At the ML-r2SCAN+rVV10 level, monolayer MoSSe (S side down) on Ru(11-20) shows a work of adhesion W_adh for rigid separation of 2.34 J m⁻².